Output of a DFT surrogate for real and hypothetical materials:

Crystal, Symmetry, Theory, Formation energy [eV/atom]
Ga10H9Ru3Au2, #108, ML-DFT-r2SCAN, -0.13